Machine-learning estimates for materials that may not exist (not simulated directly).

Calculations on La₆Pd₂O (10-1) (space group P2₁/c) with an ML model of the study of adsorption in HSE06+D4 (starting from r²SCAN's structures) yield an energy of adsorption of CO from the D4-corrected HSE06 hybrid functional of -2.95 eV.
Calculations on Ho₃Ni₆Ga₂ (110) (space group Im-3m) with an ML model of the study of adsorption in HSE06+D4 (starting from r²SCAN's structures) yield a hydrogen adsorption energy E_ads at the HSE06-D4 level of -1.30 eV.
Calculations on the (101) surface of AuGeBi (space group Imm2) with an ML model of the study of adsorption in HSE06 (starting from r²SCAN's structures) yield a DFT-HSE06 adsorption energy of atomic sulfur of -0.15 eV.
Calculations on PdFeSn (001) (space group Pnma) with ML-RPBE yield an adsorption energy of OH calculated with the RPBE functional of 0.20 eV.
With ML-RPBE, we obtain for TcMnAs₂ (100) (space group Pmn2₁) an adsorption energy of OH calculated with the RPBE functional of -0.27 eV.
Calculations on Mo₂Au₂CO₂ (01-14) (space group P-3m1) with ML-r2SCAN yield a F adsorption energy (r2SCAN) of -1.22 eV.
With ML-RPBE, we obtain for Nb₃Se (110) (space group Pm-3n) an energy of oxygen adsorption with the revised Perdew–Burke–Ernzerhof (RPBE) functional of -2.05 eV.
Calculations on the (001) surface of W6CuOsSi16 (space group Pmma) with ML-RPBE yield an energy of carbon adsorption with the revised Perdew–Burke–Ernzerhof (RPBE) functional of 2.07 eV.
With ML-RPBE, we obtain for CaVB₄ (11-24) (space group P6/mmm) an adsorption energy of OOH calculated with the RPBE functional of 1.86 eV.
With ML-RPBE, we obtain for SrYCoCuNi (001) (space group Cmmm) an adsorption energy of CH₃ calculated with the RPBE functional of 0.44 eV.
Calculations on Ca₃NiC₄ (40-3) (space group C2/m) with ML-RPBE yield an energy of hydrogen adsorption with the revised Perdew–Burke–Ernzerhof (RPBE) functional of -0.39 eV.
With ML-r2SCAN, we obtain for Zr₄NbN₅ (001) (space group I4/m) an O adsorption energy (r2SCAN) of -1.34 eV.
With ML-RPBE, we obtain for CrNiIr₂ (001) (space group Pmmm) an energy of carbon adsorption with the revised Perdew–Burke–Ernzerhof (RPBE) functional of 1.54 eV.
Calculations on Pd₃VTe₄ (10-1) (space group P2/m) with ML-r2SCAN yield a S adsorption energy (r2SCAN) of 0.17 eV.
Calculations on KCuAs (001) (space group P4/nmm) with ML-RPBE yield an adsorption energy of CH₃ calculated with the RPBE functional of 1.16 eV.
Calculations on InPd₆Mg (111) (space group Fm-3m) with ML-BEEF-vdW, on RPBE's structures yield a BEEF-vdW adsorption energy of CH₃ of 0.89 eV.
With ML-RPBE, we obtain for Rh₂SnSb (001) (space group P2₁/m) an energy of nitrogen adsorption with the revised Perdew–Burke–Ernzerhof (RPBE) functional of 1.53 eV.
Calculations on the (100) surface of SrTh3CO3 (space group Pm-3m) with ML-RPBE yield an energy of oxygen adsorption with the revised Perdew–Burke–Ernzerhof (RPBE) functional of -2.28 eV.
Calculations on the (100) surface of LiBi14Ir21Au2 (space group Pmma) with ML-r2SCAN yield a ΔE_ads(OH) at the r²SCAN level of 0.17 eV.
With an ML model of the study of adsorption in HSE06+D4 (starting from r²SCAN's structures), we obtain for the (001) surface of CaB2O4 (space group P21/m) a fluorine adsorption energy E_ads at the HSE06-D4 level of 1.74 eV.
Calculations on the (10-10) face of digallium triselenide (Ga₂Se₃) (space group P3m1) with an ML model of the study of adsorption in HSE06 (starting from r²SCAN+rVV10's structures) yield a DFT-HSE06 adsorption energy of atomic sulfur of 0.45 eV.
With ML-r2SCAN, we obtain for HoIrGe (101) (space group Pnma) a H adsorption energy (r2SCAN) of -0.95 eV.
Calculations on MnAu₂S₂ (11-22) (space group P-3m1) with ML-RPBE yield an energy of oxygen adsorption with the revised Perdew–Burke–Ernzerhof (RPBE) functional of 1.75 eV.
With ML-RPBE, we obtain for Hf₂RuTe₂ (103) (space group I4/mmm) an energy of hydrogen adsorption with the revised Perdew–Burke–Ernzerhof (RPBE) functional of -0.19 eV.
With ML-RPBE, we obtain for CaInGe₂Te₄ (10-14) (space group R-3m) an energy of nitrogen adsorption with the revised Perdew–Burke–Ernzerhof (RPBE) functional of 1.48 eV.
Calculations on Mn₄SnBi₃ (20-21) (space group P6₃/mmc) with ML-RPBE yield an adsorption energy of CO calculated with the RPBE functional of -1.03 eV.
Calculations on ReGaGe (001) (space group P4/nmm) with ML-r2SCAN yield an O adsorption energy (r2SCAN) of 0.34 eV.
With an ML model of the study of adsorption in HSE06+D4 (starting from r²SCAN's structures), we obtain for the (01-13) surface of KRb3P12 (space group P3m1) a chlorine adsorption energy E_ads at the HSE06-D4 level of -0.81 eV.
With ML-RPBE, we obtain for ordered Hf₀.₂₅Zr₀.₇₅Mo₂ (11-20) (space group R3m) an energy of hydrogen adsorption with the revised Perdew–Burke–Ernzerhof (RPBE) functional of -0.82 eV.
With an ML model of the study of adsorption in HSE06+D4 (starting from r²SCAN's structures), we obtain for In₂SnTe (001) (space group I4₁/amd) a hydrogen adsorption energy E_ads at the HSE06-D4 level of 0.38 eV.
Calculations on MgAlIrS₄ (101) (space group Imma) with ML-RPBE yield an energy of nitrogen adsorption with the revised Perdew–Burke–Ernzerhof (RPBE) functional of 1.12 eV.
Calculations on Fe₂Co₂Ni₃Ge₁₆ (0001) (space group R3) with ML-RPBE yield an energy of oxygen adsorption with the revised Perdew–Burke–Ernzerhof (RPBE) functional of 0.61 eV.